amorphous Zn–Ga–In–O (32.6 at.% Zn, 11.2 at.% Ga, 2.8 at.% In and 53.5 at.% O); ML-DFT (r2SCAN) (remark: a learned potential made the glass); static relative permittivity: 12.4